Surrogate-model predictions

A single Zr atom replacing Al directly beside Sn occupying one Al site in α-Al2O3 was studied in ML-predicted HSE06, where its neutral binding energy equals 2.07 eV. Within surrogate HSE06, B on Ga's site next to K on Ga's site in wurtzite GaN is found to have a binding energy (positive if they attract) (B_Ga(0) + K_Ga(-2) → B_Ga–K_Ga(-2)) of 0.77 eV. An extra, interstitial chlorine atom beside zinc substituting for silicon in 4H-SiC was studied in estimated HSE06, where its Fermi-level-dependent binding energy at the valence band's top equals 1.11 eV. Within estimated HSE06, a complex of O in place of one Hf atom and interstitial Cu in monoclinic HfO2 is found to have an association energy for O_Hf(-3) + Cu_i(+1) → O_Hf–Cu_i(-2) of 2.68 eV. Within ML-estimated HSE06, W on Zr's site next to interstitial vanadium (V, which isn't a vacancy) in monoclinic ZrO2 [P21/c] is found to have a binding energy (positive if they attract) (between neutral defects) of 0.72 eV. Within ML-HSE06, Hf on In's site next to Ni on In's site in In0.5Ga0.5As, with In and Ga in alternate (001) planes (the real alloy is mostly random) is found to have a pair binding energy at total charge 0 of 0.22 eV. Pt on Si's site next to interstitial Mn in silicon was studied in estimated HSE06, where its fixed-charge binding energy for Pt_Si(0) + Mn_i(+2) → Pt_Si–Mn_i(+2) equals 0.9 eV. Within ML-estimated HSE06, the S_F-Mn_i complex in CaF2 [Fm-3m] is found to have a charge-neutral pair binding energy of 3.2 eV. Within estimated HSE06, Ge on Al's site next to Sn on Al's site in 2H-AlN is found to have a binding energy (positive if they attract) (Fermi level at the conduction band's bottom) of 0.37 eV. Within ML-predicted HSE06, the Ta_Mo-Li_i pair in bulk 2H-MoS2 is found to have a binding energy (positive if they attract) (Fermi level at mid-gap) of 0.37 eV. Within surrogate HSE06, a single Cl interstitial with one Zn atom in place of a host C atom as its nearest neighbour in diamond (C) is found to have a binding energy of the neutral pair of 4.71 eV. Within surrogate HSE06, the Fe_Ga-In_Ga complex in zinc-blende GaAs is found to have a fixed-charge binding energy (q = -1) of 0.01 eV. Within ML-predicted HSE06, Al on B's site next to Mo on B's site in h-BN [P63/mmc] is found to have an energy released by the reaction Al_B(0) + Mo_B(-1) → Al_B–Mo_B(-1) of 0.9 eV. Within surrogate HSE06, the Ti vacancy and the Ti-on-O substitution side by side in rutile TiO2 is found to have an association energy for Ti_O(+6) + v_Ti(-2) → Ti_O–v_Ti(+4) of 4.11 eV. One Se atom in place of a host P atom next to a single Cl atom replacing P in 3C-GaP was studied in surrogate HSE06, where its binding energy (positive if they attract) (Cl_P(+2) + Se_P(+1) → Cl_P–Se_P(+3)) equals -0.61 eV. Within estimated HSE06, N on O's site next to interstitial F in hexagonal La2O3 is found to have an association energy for N_O(0) + F_i(-1) → N_O–F_i(-1) of 0.21 eV. A tantalum atom occupying a hafnium site next to tungsten in place of one zirconium atom in Hf0.5Zr0.5O2 in hafnia's polar orthorhombic form, with Hf and Zr in alternate (001) planes was studied in ML-HSE06, where its binding energy of the neutral pair equals 0.28 eV. The B_Zn-Mn_i complex in zinc-blende ZnSe was studied in ML-HSE06, where its binding energy for E_F pinned at the conduction band's bottom equals 1.22 eV. A complex of Mn replacing a Cu atom and Ti in place of one Cu atom in cuprite Cu2O was studied in ML-estimated HSE06, where its neutral binding energy equals 0.38 eV. The Sc_Ga-V_Ga pair in β-Ga2O3 was studied in ML-estimated HSE06, where its binding energy with pair and constituents neutral equals 0 eV. Within ML-HSE06, a complex of aluminum substituting for tungsten and substitutional titanium on the tungsten sublattice in bulk 2H-WSe2 is found to have a fixed-charge binding energy for Al_W(0) + Ti_W(0) → Al_W–Ti_W(0) of 0.34 eV. A nearest-neighbor pair of Zn substituting for In and C on the In site in bixbyite In2O3 [Ia-3] was studied in surrogate HSE06, where its binding energy (Fermi level at mid-gap) equals 0.76 eV. Within ML-estimated HSE06, a vacancy of Zr next to a vacancy of Zr in zircon, ZrSiO4 is found to have a defect-pair binding energy for v_Zr(0) + v_Zr(0) → v_Zr–v_Zr(0) of 1.85 eV. Within ML-predicted HSE06, the Ti_Si-Mn_i pair in β-Si3N4 is found to have a complex binding energy for total charge -1 of 0.89 eV. The C_Sc-Cd_Sc complex in cubic Sc2O3 [Ia-3] was studied in ML-estimated HSE06, where its binding energy (positive if they attract) (C_Sc(-1) + Cd_Sc(-1) → C_Sc–Cd_Sc(-2)) equals 0.22 eV. Within ML-predicted HSE06, the nearest-neighbour pair of Ti on the Al sublattice and a single Ga atom replacing Al in rhombohedral LaAlO3 is found to have a binding energy at E_F = the valence band's top of -0.05 eV. Substitutional Zr on the W site and Se on the S sublattice on neighbouring sites in 2H-WS2 [P63/mmc] was studied in ML-HSE06, where its binding energy (positive if they attract) (Se_S(0) + Zr_W(-2) → Se_S–Zr_W(-2)) equals -0.04 eV. A complex of rhenium replacing an indium atom and a rhenium atom occupying an indium site in zinc-blende InP [F-43m] was studied in estimated HSE06, where its charge-conserving binding energy for Re_In(0) + Re_In(+1) → Re_In–Re_In(+1) equals 0.38 eV. A nearest-neighbor pair of Li substituting for Sn and C in place of one O atom in tetragonal rutile SnO2 was studied in estimated HSE06, where its energy lowering upon pairing, C_O(+2) + Li_Sn(-3) → C_O–Li_Sn(-1) equals 3.88 eV. Sn on Y's site next to interstitial H in bixbyite Y2O3 was studied in surrogate HSE06, where its fixed-charge binding energy for Sn_Y(+1) + H_i(+1) → Sn_Y–H_i(+2) equals -0.02 eV. Be on Zn's site next to N on O's site in InGaZnO4 [P2/m] (an ordered alloy) was studied in estimated HSE06, where its binding energy (positive if they attract) (Be_Zn(+1) + N_O(+4) → Be_Zn–N_O(+5)) equals 0.87 eV. Within surrogate HSE06, Hf substituting for Ga next to Zn occupying one Ga site in cubic GaSb is found to have a binding energy at E_F = the conduction band's bottom of 0.25 eV.